Learned estimates of DFT results for materials that may not exist.

Calculations on Ag2Ga2Zn (C2/c) with ML-DFT-r2SCAN yield an interband ε_2 averaged over 800–2500 nm of 56.7.
Calculations on MgPt2Se (P4/mmm) with ML-DFT-r2SCAN yield an interband ε_2 averaged over 800–2500 nm of 20.5.
With ML-DFT-r2SCAN, we obtain for Nb4W3Ca (Pmmm) an interband ε_2 averaged over 800–2500 nm of 47.9.
With ML-DFT-r2SCAN, we obtain for Mg8In3Bi2 (Cmmm) an interband ε_2 averaged over 800–2500 nm of 30.4.
Calculations on Hf2CrPt9 (P4/mmm) with ML-DFT-r2SCAN yield an interband ε_2 averaged over 800–2500 nm of 31.9.
Calculations on Y4Ni2Pd (R-3m) with ML-DFT-r2SCAN yield an interband ε_2 averaged over 800–2500 nm of 32.1.
Calculations on Sr3Fe10Cu3Ni7P6 (P1) with ML-DFT-r2SCAN yield an interband ε_2 averaged over 800–2500 nm of 34.3.
Calculations on Ag4La (Imma) with ML-DFT-r2SCAN yield an interband ε_2 averaged over 800–2500 nm of 42.1.
Calculations on YSi6Al (P4/mmm) with ML-DFT-r2SCAN yield an interband ε_2 averaged over 800–2500 nm of 33.0.
Calculations on La5Th3O8 (R-3m) with ML-DFT-r2SCAN yield an interband ε_2 averaged over 800–2500 nm of 24.5.
With ML-DFT-r2SCAN, we obtain for La2Ag3ZnIn4 (P-4m2) an interband ε_2 averaged over 800–2500 nm of 27.2.
Calculations on Lu3TiNi4N4 (P-6m2) with ML-DFT-r2SCAN yield an interband ε_2 averaged over 800–2500 nm of 21.7.